Neural-network predictions (not first-principles results).

[ML-DFT-r2SCAN] intermetallic ScV2Ru3 (P4/mmm): average speed of sound = 3.75 km s⁻¹
[ML-r2SCAN+rVV10] TlAg2GaSe4 (thallium silver gallium selenide) (I222): average speed of sound = 1.52 km s⁻¹
[ML-DFT-r2SCAN] intermetallic Sr2IrZn7 (P-4m2): average speed of sound = 1.99 km s⁻¹
[ML-DFT-r2SCAN] intermetallic Ba2Au3Pd4Bi (P-4m2): average speed of sound = 1.49 km s⁻¹
[ML-DFT-r2SCAN] intermetallic YOs2 (P6_3/mmc): average speed of sound = 2.16 km s⁻¹
[ML-r2SCAN+U] Ga2SnF8 (gallium tin fluoride) (C2/m): average speed of sound = 2.58 km s⁻¹
[ML-DFT-r2SCAN] CuMg2AlS4 (copper magnesium aluminum sulfide) (I-42m): average speed of sound = 3.48 km s⁻¹
[ML-DFT-r2SCAN] YAu2InSi (P4/nmm): average speed of sound = 2.13 km s⁻¹
[ML-DFT-r2SCAN] LaY8CoN7O3 (Pmm2): average speed of sound = 4.41 km s⁻¹
[ML-DFT-r2SCAN] Gd2BiAuO6 (gadolinium bismuth gold oxide) (P-1): average speed of sound = 2.48 km s⁻¹
[ML-DFT-r2SCAN] intermetallic TaV3Al4 (Pmmm): average speed of sound = 3.80 km s⁻¹
[ML-DFT-r2SCAN] intermetallic Rh4TaTi5 (P4/mmm): average speed of sound = 2.64 km s⁻¹
[ML-DFT-r2SCAN] Al6InGaFeRh2 (P1): average speed of sound = 3.58 km s⁻¹
[ML-DFT-r2SCAN] Y8P3CSe4 (P4/mmm): average speed of sound = 3.77 km s⁻¹
[ML-DFT-r2SCAN] Y2Ge3Si (Imm2): average speed of sound = 2.28 km s⁻¹
[ML-r2SCAN+U] NiP2O7 (P2_1): average speed of sound = 4.49 km s⁻¹
[ML-DFT-r2SCAN] Li5TaO5 (C2/m): average speed of sound = 4.47 km s⁻¹
[ML-DFT-r2SCAN] intermetallic Mg2Cd4In4Pt7 (I4/mmm): average speed of sound = 1.97 km s⁻¹
[ML-DFT-r2SCAN] intermetallic MgCa2Al6 (C2/m): average speed of sound = 4.23 km s⁻¹
[ML-DFT-r2SCAN] Zr13ScZn2SnC9 (P-3m1): average speed of sound = 4.19 km s⁻¹
[ML-DFT-r2SCAN] intermetallic Pd5Cu4Au4 (I4/m): average speed of sound = 1.99 km s⁻¹
[ML-r2SCAN+U] NaMn2TlCl6 (sodium manganese thallium chloride) (R3m): average speed of sound = 2.02 km s⁻¹
[ML-r2SCAN+rVV10] C10H8CoN2O6Mn2 (P-1): average speed of sound = 2.71 km s⁻¹
[ML-DFT-r2SCAN] intermetallic Nb2Mo5 (R-3m): average speed of sound = 3.66 km s⁻¹
[ML-DFT-r2SCAN] Sc2Cu2O5 (scandium copper oxide) (Cccm): average speed of sound = 3.88 km s⁻¹
[ML-r2SCAN+rVV10] intermetallic GaTa2Bi (I-42d): average speed of sound = 2.22 km s⁻¹
[ML-DFT-r2SCAN] Pb2TiO(AsO4)2 (C2/c): average speed of sound = 2.70 km s⁻¹
[ML-r2SCAN+U] Sr2MnZr2O7 (strontium manganese zirconium oxide) (P-42_1m): average speed of sound = 3.63 km s⁻¹
[ML-r2SCAN+U] Na2CuSnGeO6 (C2/c): average speed of sound = 3.42 km s⁻¹
[ML-DFT-r2SCAN] ScLuSi (scandium lutetium silicide) (I4/mmm): average speed of sound = 3.29 km s⁻¹
[ML-r2SCAN+rVV10] K2Ba2ThCoSe6 (Pccn): average speed of sound = 2.19 km s⁻¹
[ML-DFT-r2SCAN] Ta3TiC2Se2 (P3m1): average speed of sound = 3.50 km s⁻¹